Q: What does ML-r2SCAN+rVV10 give for CuPd(110) on KBr(001) (rock salt structure)?
A: The spacing is 2.74 Å.